Approximate values from a learned model for materials that may not exist (not calculations).

Formula; Symmetry; Case; Theory; Remark; (0/−1) CTL above the VBM [eV]
AgZn2GaSe4; I-42m; P on Se's site; ML-r²SCAN with HSE06 band edges; further charges may be stable; 0.6
Co6Hg3As4S12; R3, #146; C(As) center; ML-r²SCAN with HSE06 band edges; further charges may be stable; 0.4
Cu2InAlTe4; I-4; Be on Al's site; ML-HSE06; further charges may be stable; 0.0
SrHfO3; Pnma, #62; N(O) center; ML-HSE06; further charges may be stable; 2.2
scheelite-type SrZnF4; -; S(F) center; ML-r²SCAN with HSE06 band edges; further charges may be stable; 3.9
Mg3ZnC2; Fm-3m; interstitial C; ML-r²SCAN with HSE06 band edges; further charges may be stable; 1.0
Li2O2; P63/mmc, #194; N(O) center; ML-HSE06; further charges may be stable; 3.2
MgSe; P63mc; As on Se's site; ML-HSE06; further charges may be stable; 1.6
Cu2Sn2TeO3; C2, #5; Br(O) center; ML-r²SCAN with HSE06 band edges; further charges may be stable; 0.9
CsEuZnO3; Pm; Zn on O's site; ML-DD-RSH-CAM; further charges may be stable; 3.9
BaPtO3; P63mc, #186; Pt(O) center; ML-HSE06; further charges may be stable; 2.2
Cu2ZnGeS4; I-42m; Li on Ge's site; ML-r²SCAN+rVV10 with HSE06 band edges; further charges may be stable; 0.3
NaSbTeO6; Imma, #74; Na(i) center; ML-HSE06; further charges may be stable; 3.2
WSeS; P31m, #157; Va(S) center; ML-HSE06; further charges may be stable; 1.1
LaGeBO5; P31, #144; Fe(Ge) center; ML-r²SCAN with HSE06 band edges; further charges may be stable; 2.1
Ba6SrZr(BO3)6; R-3, #148; Nb(Zr) center; ML-HSE06; further charges may be stable; 4.1
Sr7GeN6; Pbcn, #60; Li(Sr) center; ML-HSE06; further charges may be stable; 0.5
TlSc3O5; Cmcm, #63; O(i) center; ML-r²SCAN with HSE06 band edges; further charges may be stable; 1.5
CaAl2Si2O8; P-1, #2; N(O) center; ML-r²SCAN with HSE06 band edges; further charges may be stable; 3.3
NdLuSc2O6; Ibca, #73; Mg(Sc) center; ML-HSE06; "further charges may be stable; 4f levels left out"; 0.7
MnAl3SiGe6P8; P-1, #2; Si(Mn) center; ML-HSE06; further charges may be stable; 1.0
Gd2Se2S; P-3m1; Se on S's site; ML-DD-RSH-CAM; further charges may be stable; 2.6
BeGeSi2As2; Cmc21, #36; Si(Be) center; ML-HSE06; further charges may be stable; 1.4